About these data: all values are estimated by a machine-learned model of the named method and are neither calculated nor measured. Some random noise has been added.

The estimated r²SCAN number for the interfacial segregation energy (energy at the preferred interface site, taking the semiconductor interior as zero) of an interface between Yb3Si5 (AlB2 type with ordered vacancies) and Ge (001) containing Zr at an interstitial site (remark: an idealized interface) is -1.3 eV.
The estimated HSE prediction for the E_bind (neutral pair from neutral constituents, > 0 is attractive) of the zirconium–copper complex (Zr_i–Cu_i) in wurtzite gallium nitride (P6_3mc) is 1.2 eV.
Estimated interfacial segregation energy for the Y3Si5/SiGe (110) heterointerface hosting Te on the Si sublattice (remark: an idealized interface) (estimated r²SCAN): -3.45 eV.
For Te substituting for Ge at the interface between Zr and Ge (111) (remark: an idealized interface), the segregation energy (dopant energy at the best interface site minus that inside the semiconductor) expected from estimated r²SCAN is about -2.33 eV.
The estimated r2SCAN+rVV10 result for the relaxed work of separation of a layer of RuAl (110) on a substrate of WB (112) with Cl at an areal density of 11.7 nm^-2 sandwiched between them (remark: this method has passed no lab check, and failed one on pairs that react) is 1.45 J/m².
For the Mo–Co complex (Mo_Ge–Co_Ge) in Ge, the complex binding energy (energy released on pairing) for neutral defects at the estimated HSE level of theory is 1.1 eV.
Estimated HSE | interstitial gold neighboring a scandium-for-gallium substitution in wurtzite gallium nitride | binding energy (neutral defects, energy released on pairing) | 0.7 eV
The interface segregation energy (referenced to the dopant inside the semiconductor, negative if the best interface site attracts it) obtained with estimated r²SCAN for Ga on the Si sublattice at the junction of VGe2 and SiGe (110) (remark: an idealized interface) is -0.4 eV.
Evaluating the total binding energy for a dopant-vacancy complex of composition BeZnV in diamond cubic silicon (Fd$\bar{3}$m) (remark: all defects neutral) with estimated HSE gives about 3.48 eV.
Question: For a complex of oxygen-site tellurium and gallium-site arsenic in beta-Ga<sub>2</sub>O<sub>3</sub> (#12), what is the binding energy of the complex (neutral pair from neutral constituents, positive if bound) in estimated HSE? Answer: -0.4 eV.
The binding energy of the added interstitial for a vacancy decorated with one Al on adjacent substitutional sites in elemental silicon (Si) after capturing an interstitial Na atom (remark: all defects neutral), according to estimated HSE, is about 1.79 eV.
